Learned estimates of DFT results for materials that may not exist (not calculations):

bilayer of Zr2PTe2 by ML-r2SCAN+rVV10 (remark: this method failed a lab check) -> work of separation W_sep 0.361 J m⁻²